Predictions of a model fitted to DFT for known or invented materials

[ML-r2SCAN with HSE06's shift] glassy Ge₀.₆₄Si₀.₁₂Se₀.₂₄ (remark: a learned potential made the glass; this method failed a lab check): predicted optical band gap E_g from the Tauc plot = 0.64 eV
[ML-r2SCAN meta-GGA] VPt on Si(110), with interfacial Mo: interfacial energy γ = 0.25 J/m^2
[ML-r2SCAN meta-GGA] Al3Fe9Si6C [Cmm2]: predicted VBM–CBM gap = 0.00 eV
[ML-r2SCAN meta-GGA] tetragonal W₂Cr₅Ge₂ [I4/mmm, tetragonal]: bulk resistivity at room temperature = 48 uOhm cm
[ML-r2SCAN with HSE06 band edges] orthorhombic Cu₂CdGeS₄ [Pmn2₁, orthorhombic], Sb dopant on a Ge site, under the most favorable growth conditions for the defect (remark: further charges may be stable): defect formation energy at mid-gap = 1.35 eV
[ML-r2SCAN+rVV10 with HSE06 band edges] Pmn21 Cu2HgSiS4(110) on Fm-3m MgS(100): valence band discontinuity ΔE_v (positive if higher in the film) = 0.80 eV
[ML-r2SCAN meta-GGA] Mo, dilute V dopant: enthalpy of solution from the pure element = -0.51 eV
[ML-r2SCAN with HSE06 band edges] V3Rh on 6H-SiC(000-1) (remark: this method failed a lab check): Schottky barrier to the conduction band = 1.21 eV
[ML-r2SCAN meta-GGA] crystalline AuAl electrode on a-HfSiO₄, with 4.5 interfacial O atoms per nm² (remark: a learned potential made the glass): unrelaxed W_ad = 2.27 J/m^2
[ML-r2SCAN meta-GGA] orthorhombic Y₃Al₃Sn₂ [Cmcm, orthorhombic] (remark: without LO-TO splitting): top zone-centre optical mode = 345 cm⁻¹
[ML-r2SCAN+rVV10 with HSE06 band edges] Ca₃SiO(100)/NdGaO₃(100) heterojunction, coincidence cell 2 (remark: 4f levels left out): valence band discontinuity ΔE_v (positive if higher in the film) = 4.84 eV
[an ML model of the study of adsorption in HSE06 (starting from r2SCAN's structures)] cubic Nb₃Pb (111) surface [Pm-3n, cubic]: CH₃ adsorption energy (HSE06) = -0.24 eV
[ML-r2SCAN+rVV10 with HSE06 band edges] Im-3m Fe(100) on Fm-3m Ba2MgWO6(100), fit 2 (remark: this method failed a lab check): Schottky barrier to the conduction band = 0.97 eV
[ML-r2SCAN meta-GGA] Li2ZrF6 [P21/c]: predicted VBM–CBM gap = 7.18 eV
[ML-r2SCAN+rVV10] ZnAl₂Te₄(100)/Cu₂ZnSnS₄(100) (remark: this method failed a lab check): interfacial work of separation = 1.16 J/m^2
[ML-r2SCAN+rVV10 with HSE06 band edges] ZrN(100) contact on GaAs(110) (remark: this method failed a lab check): Schottky barrier to the conduction band = 0.98 eV
[ML-r2SCAN+rVV10] orthorhombic K₂LiGaAs₂ [Ibam, orthorhombic]: compression modulus = 28.8 GPa
[ML-r2SCAN and r2SCAN+rVV10] As4Se3 [Pnma]: low-frequency dielectric constant = 7.6
[ML-r2SCAN+U] MnV2O6 [C2/m], (010) surface, from the bulk band edges: ionization potential (IP) = 6.01 eV
[ML-r2SCAN+rVV10 with HSE06 band edges] tetragonal ordered Mg₀.₅Zn₀.₅Se [I-42d, tetragonal], Ag dopant on a Mg site, under the most favorable growth conditions for the defect (remark: further charges may be stable): defect formation energy at mid-gap = 0.31 eV
[ML-r2SCAN with HSE06 band edges] SrS3 [P-421m], N on S's site (remark: further charges may be stable): ε(1+/0) − E_v = 0.63 eV
[ML-r2SCAN+rVV10] tetragonal Rb₄BaTa₂CCl₁₀O₅ [I4mm, tetragonal]: E_f = -2.27 eV per atom
[ML-r2SCAN+rVV10] K3RuH7 [Fmm2], temperature: 300: r2SCAN-BTE orientationally averaged lattice thermal conductivity at 300 K in the isotopically pure limit = 2.30 W/mK
[ML-r2SCAN+rVV10 with HSE06 band edges] ferroelectric orthorhombic ZrO₂(210)/SrTiO₃(110) heterojunction: valence band discontinuity ΔE_v (positive if higher in the film) = -0.37 eV
[ML-r2SCAN+rVV10 with HSE06 band edges] monolayer WS2 on AuIn2(111) (remark: this method failed a lab check): Schottky barrier to the conduction band = 0.56 eV
[ML-r2SCAN+rVV10] orthorhombic BiSbAs₁₆S₂₀ [Imm2, orthorhombic]: hole mass = 2.10 m₀
[ML-r2SCAN meta-GGA] glassy Hf₀.₁₅Si₀.₂₂B₀.₆₃ (remark: a learned potential made the glass; the modulus is about 15% above a fully relaxed glass's): Young's modulus = 175 GPa
[ML-r2SCAN meta-GGA] tetragonal La₂AuO₄ (110) surface [I4/mmm, tetragonal]: surface energy = 0.80 J/m^2
[ML-r2SCAN+U] tetragonal Ni₂ZrMoO₆ [I4/mmm, tetragonal]: hole mass = 4.0 m₀
[ML-HSE06 on a learned potential's paths] orthorhombic NaV₃O₇ [Pmmn, orthorhombic], vanadium vacancy hopping, ion charge: 2, path: the easiest: E_m = 1.55 eV
[ML-r2SCAN+rVV10] glassy Si₀.₁₁Te₀.₆₈Se₀.₂₁ (remark: a learned potential made the glass): mass density (ρ) = 5.04 g/cc
[ML-r2SCAN meta-GGA] solid solution of copper in rhodium at a temperature of 550 K: Gibbs energy of GB segregation = -0.23 eV